Machine-learning estimates for possibly hypothetical materials (not first-principles results)

compound	symmetry	method	bulk resistivity at room temperature [μΩ·cm]
La3Rh2	R-3	ML-r2SCAN	238
CoNi₂P₆	No. 121	ML-PBEsol	31
RhV₂Se₄	No. 8	ML-r2SCAN	174
KMg₂Ni₆HOs₂	No. 156	ML-r2SCAN	27
Hf2B2N	R-3m	ML-PBEsol	10
ordered YAs₀.₂₅Sb₀.₇₅	No. 130	ML-r2SCAN	34
RhTa	No. 221	ML-r2SCAN	27
MnSn₂Sb₃Te₃Se₆	No. 139	ML-PBEsol	73
SrIr₂Si₂	No. 139	ML-PBEsol with spin–orbit coupling	15
CaB12	Fm-3m	ML-r2SCAN	13
Hf₂N₃	No. 206	ML-r2SCAN	80
CrRh₂	No. 164	ML-PBEsol	17
HoTl	No. 221	ML-r2SCAN	32
Ni₂HfAs	No. 194	ML-r2SCAN	51
LaPd₂In₅	No. 71	ML-r2SCAN	19
VSi₃	No. 194	ML-PBEsol with spin–orbit coupling	24
LaGaAl	No. 194	ML-r2SCAN	50
YW₃Au₂₀	No. 160	ML-r2SCAN	46
LaGaBRuPt	No. 189	ML-r2SCAN	39
Sc₆Ti₂₀WC₂₆	No. 44	ML-PBEsol	20
Lu₂TlB₃	No. 164	ML-r2SCAN	19
Hf₄CuP	No. 124	ML-PBEsol with spin–orbit coupling	63
Ti2GeSi3	C2221	ML-r2SCAN	13
PrRu₂B₂	No. 139	ML-r2SCAN	26
BaIn3	Pm-3m	ML-r2SCAN	37
γ-SrRh₂As₂	-	ML-r2SCAN	53
BaNi₂As₂	No. 123	ML-r2SCAN	38
La₂Pd₃GaAl₄	No. 215	ML-PBEsol	42
KTi70V2In2	Imma	ML-r2SCAN	190
Th₃ZrSn₈Os₈	No. 189	ML-r2SCAN	80
Hf₃N₂	No. 166	ML-PBEsol with spin–orbit coupling	31
CeRh	No. 63	ML-PBEsol with spin–orbit coupling	29